formula; space group; method; E_form [eV atom⁻¹]
Zn₃Cr₁₆Rh; Cm; ML-r²SCAN; 0.1
Ga₇Sn₇Bi₉Sb₈; Pmma; ML-r²SCAN+rVV10; 0.0
ScMnInSbPd₄; R-3m; ML-r²SCAN; -0.7
CaLaFe₂; Fm-3m; ML-r²SCAN; 0.3